These calculated values have been blurred a little, so none is exact

| formula | symmetry | case | theory | remark | result |
|---|---|---|---|---|---|
| monoclinic HfO2 | P21/c | nearest-neighbour configuration of the Lu-on-Hf substitution and the In_Hf substitutional defect | approximate HSE06 | - | binding energy of the -2 complex -0.73 eV |
| wurtzite AlN | - | Li on Al's site next to Zn on Al's site | approximate HSE06 | - | energy lowering upon pairing, Li_Al(-1) + Zn_Al(-1) → Li_Al–Zn_Al(-2) -0.24 eV |
| diamond cubic Si | - | Al_Si-Cr_i pair | approximate HSE06 | - | binding energy at E_F = the valence band's top 0.95 eV |
| β-Ga2O3 | - | Al on Ga's site next to a vacancy of Ga | approximate HSE06 | Al_Ga–v_Ga(+1) can rearrange into a lower defect; Al_Ga–v_Ga can rearrange into a lower defect; v_Ga(+1) can rearrange into a lower defect; the host may rearrange around v_Ga(+1); v_Ga can rearrange into a lower defect | binding energy (positive if they attract) (Al_Ga(0) + v_Ga(+1) → Al_Ga–v_Ga(+1)) -1.08 eV |
| wurtzite GaN | - | single F atom replacing N and Mg occupying one Ga site on neighbouring sites | approximate HSE06 | - | E_B (neutral) 3.68 eV |
| α-Al2O3 | - | nearest-neighbor pair of Ca replacing an Al atom and C substituting for O | approximate HSE06 | - | defect-pair binding energy for C_O(-1) + Ca_Al(-1) → C_O–Ca_Al(-2) -0.62 eV |